Machine-learning estimates, not calculations

ML-estimated r2SCAN gives the +2 state of N in interstitial configuration in SiC (4H) a hopping barrier for long-range diffusion of 2.51 eV.